Estimates, from a fitted model

For each compound: ML-estimated effective mass of electrons [m₀]; ML-estimated band gap [eV]; ML-estimated thermal conductivity [W m⁻¹ K⁻¹]; ML-estimated Debye temperature θ_D [K]; ML-estimated hardness [HV]
Pb0.61Cr0.39Se is 0.57 0.33 1.0 186 180
Ag3S3B is 0.50 2.27 0.48 148 130
Sr6Sb6Se17 is 0.49 1.24 0.64 196 120
KCdSb is 0.09 0.33 1.6 180 120
Ca3P2 (Ia-3) is 0.64 1.53 4.2 357 300